# ML estimates for real and hypothetical materials (not calculations)

1. gamma-Ni, isolated Cu solute atom: ML-r2SCAN impurity solution energy relative to its pure element 0.18 eV
2. amorphous Si17.6Al12.1P4.8O65.5: ML-r²SCAN+rVV10 (remark: a learned potential made the glass) tensile modulus 73 GPa
3. PtHg3AlO5 in No. 1: ML-r²SCAN+rVV10 estimated energy band gap 0.63 eV
4. Ga0.625In0.375As/In0.8125Al0.1875As0.875P0.125 heterojunction, (001) orientation, at the in-plane lattice constant of In0.375Al0.625As: ML-HSE06 with spin–orbit coupling (remark: this method failed a lab check) valence band offset of In0.375Ga0.625As with respect to In0.8125Al0.1875As0.875P0.125 0.04 eV
5. C18H14N2O2As2 in No. 14: ML-r²SCAN+rVV10 hole effective mass mh* 5.7 mₑ
6. In0.5Al0.5As0.875P0.125/In0.875Ga0.125As0.125P0.875 heterojunction, (110) orientation, at the in-plane lattice constant of In0.9375Ga0.0625P: ML-HSE06 with spin–orbit coupling (remark: this method failed a lab check) conduction band offset of In0.875Ga0.125As0.125P0.875 with respect to In0.5Al0.5As0.875P0.125 -0.31 eV
7. Sb2Te3 monolayer supported on VN(100): ML-r²SCAN+rVV10 with HSE06 band edges (remark: this method failed a lab check) n-type barrier height -0.31 eV
8. Tl2SiS3 in No. 2, N(S) defect: ML-r²SCAN+rVV10 with HSE06 band edges (remark: further charges may be stable) (0/-1) acceptor level above the valence band 0.51 eV
9. amorphous Ga11.6Si10.5Zn8.3W5.8O63.9: ML-r2SCAN (remark: a learned potential made the glass) static relative permittivity εr 8.1
10. Fm-3m NbN(100) on Cmc21 Cs2S3(110): ML-r²SCAN+rVV10 (remark: this method failed a lab check) separation work 0.55 J/m2
11. NdZn(110)/Ag3PO4(100) interface: ML-r²SCAN+rVV10 with HSE06 band edges (remark: this method failed a lab check; 4f levels left out) n-type barrier height 0.09 eV
12. P4SN6 in Pnnm, interstitial N: ML-DD-RSH-CAM (remark: further charges may be stable) (0/-1) acceptor level above the valence band 3.46 eV